1. R-3m B(11-20) on P-3m1 Sm2O2Se(01-11), fit 2: ML-r2SCAN+rVV10 with HSE06 band edges (remark: 4f levels left out) hole barrier from B into Sm2O2Se 2.1 eV
2. indium monoselenide (0001) [R3m]/CaIn2P2 (0001) [P6_3/mmc] heterointerface: ML-r2SCAN+rVV10 with HSE06 band edges hole barrier from InSe into CaIn2P2 -0.8 eV
3. molybdenum trioxide (100) [Pnma]/titanium cobalt antimonide (100) [F-43m] heterointerface: ML-r2SCAN+rVV10 with HSE06 band edges hole barrier from MoO3 into TiCoSb -2.2 eV
4. beryllium silicon nitride (010) [Pna2_1]/zirconium trisulfide (001) [P2_1/m] heterointerface: ML-r2SCAN+rVV10 with HSE06 band edges hole barrier from BeSiN2 into ZrS3 -0.4 eV
5. zinc tin phosphide (100) [I-42d]/La4Ti3O12 (10-14) [R-3] heterointerface: ML-r2SCAN+rVV10 with HSE06 band edges hole barrier from ZnSnP2 into La4Ti3O12 2.8 eV
6. Fm-3m BaO(100) on I-42d SiO2(100), fit 2: ML-r2SCAN+rVV10 with HSE06 band edges hole barrier from BaO into SiO2 4.0 eV
7. boron phosphide (100) [F-43m]/argon (100) [Fm-3m] heterointerface: ML-r2SCAN+rVV10 with HSE06 band edges hole barrier from BP into Ar 5.0 eV
8. strontium oxide (100) [Fm-3m]/ceria (111) [Fm-3m] heterointerface: ML-r2SCAN+rVV10 with HSE06 band edges hole barrier from SrO into CeO2 1.1 eV
9. I4/mmm Sr4P2O(001) on R-3m RbHoO2(0001): ML-r2SCAN+rVV10 with HSE06 band edges (remark: 4f levels left out) hole barrier from Sr4P2O into RbHoO2 -1.3 eV
10. dicalcium silicide (100) [Pnma]/calcium magnesium nitride (0001) [P-3m1] heterointerface: ML-r2SCAN+rVV10 with HSE06 band edges hole barrier from Ca2Si into CaMg2N2 1.5 eV
11. germanium dioxide (100) [P4_2/mnm]/aluminum phosphide (100) [F-43m] heterointerface: ML-r2SCAN+rVV10 with HSE06 band edges hole barrier from GeO2 into AlP -2.7 eV
12. PbTi3O7 (100) [P2_1/m]/BST50 (110) [I4mm] [perovskite (100)] heterointerface: ML-r2SCAN+rVV10 with HSE06 band edges hole barrier from PbTi3O7 into BaSrTi2O6 0.6 eV
13. calcium oxide (100) [Fm-3m]/zinc metatitanate (0001) [R-3] heterointerface: ML-r2SCAN+rVV10 with HSE06 band edges hole barrier from CaO into ZnTiO3 1.2 eV
14. calcium pyrotantalate (100) [Fd-3m]/aluminum phosphide (100) [F-43m] heterointerface: ML-r2SCAN+rVV10 with HSE06 band edges hole barrier from Ca2Ta2O7 into AlP -1.1 eV
15. copper gallium sulfide (110) [I-42d]/strontium metasilicate (10-1) [C2/c] heterointerface: ML-r2SCAN+rVV10 with HSE06 band edges hole barrier from CuGaS2 into SrSiO3 3.2 eV
16. lanthanum yttrium oxide (100) [Pnma]/titanium nickel tin (110) [F-43m] heterointerface: ML-r2SCAN+rVV10 with HSE06 band edges hole barrier from LaYO3 into TiNiSn -3.3 eV
17. F-43m InAs(110) on Pm-3m KMgH3(110): ML-r2SCAN+rVV10 with HSE06 band edges hole barrier from InAs into KMgH3 2.1 eV
18. lithium cobalt oxide (10-14) [R-3m]/lead selenide (110) [Fm-3m] heterointerface: ML-r2SCAN+rVV10 with HSE06 band edges hole barrier from LiCoO2 into PbSe -1.6 eV
19. Ca2ZnN2 (001) [I4/mmm]/NaErS2 (10-14) [R-3m] heterointerface: ML-r2SCAN+rVV10 with HSE06 band edges (remark: 4f levels left out) hole barrier from Ca2ZnN2 into NaErS2 1.0 eV
20. tungsten disulfide (0001) [P6_3/mmc]/AgIn5Se8 (001) [P-42m] heterointerface: ML-r2SCAN+rVV10 with HSE06 band edges hole barrier from WS2 into AgIn5Se8 0.4 eV
21. CaPtO3 (110) [Cmcm]/Na2PtO2 (001) [Immm] heterointerface: ML-r2SCAN+rVV10 with HSE06 band edges hole barrier from CaPtO3 into Na2PtO2 -0.4 eV
22. magnesium indium sulfide (100) [Fd-3m]/barium magnesium tungstate (100) [Fm-3m] heterointerface: ML-r2SCAN+rVV10 with HSE06 band edges hole barrier from MgIn2S4 into Ba2MgWO6 0.7 eV
23. chromium nitride (100) [Fm-3m]/zinc telluride (110) [F-43m] heterointerface, fit 2: ML-r2SCAN+rVV10 with HSE06 band edges hole barrier from CrN into ZnTe 0.1 eV
24. gallium arsenide (110) [F-43m]/boron nitride (110) [F-43m] heterointerface: ML-r2SCAN+rVV10 with HSE06 band edges hole barrier from GaAs into BN 2.4 eV
25. lutetium nitride (100) [Fm-3m]/CaMg2Bi2 (10-11) [P-3m1] heterointerface: ML-r2SCAN+rVV10 with HSE06 band edges hole barrier from LuN into CaMg2Bi2 -1.4 eV
26. aluminum fluoride (01-12) [R-3c]/barium titanate (100) [Amm2] heterointerface: ML-r2SCAN+rVV10 with HSE06 band edges hole barrier from AlF3 into BaTiO3 -4.6 eV
27. Fm-3m BaF2(111) on Fm-3m HfO2(111): ML-r2SCAN+rVV10 with HSE06 band edges hole barrier from BaF2 into HfO2 -2.7 eV
28. tricalcium tungstate (010) [P2_1/c]/thorium tetrachloride (101) [I4_1/amd] heterointerface: ML-r2SCAN+rVV10 with HSE06 band edges hole barrier from Ca3WO6 into ThCl4 -0.1 eV
29. NaInS2 (10-14) [R-3m]/lutetium oxide (110) [Ia-3] heterointerface: ML-r2SCAN+rVV10 with HSE06 band edges hole barrier from NaInS2 into Lu2O3 1.0 eV
30. zirconium germanate (112) [I4_1/a]/gadolinium oxide (110) [Ia-3] heterointerface, fit 2: ML-r2SCAN+rVV10 with HSE06 band edges (remark: 4f levels left out) hole barrier from ZrGeO4 into Gd2O3 -0.5 eV
31. Cccm SrGa2Te4(010) on F-43m BAs(110): ML-r2SCAN+rVV10 with HSE06 band edges hole barrier from SrGa2Te4 into BAs 0.2 eV
32. R-3c InBO3(10-11) on C2/c BiVO4(010): ML-r2SCAN+rVV10 with HSE06 band edges hole barrier from InBO3 into BiVO4 -0.5 eV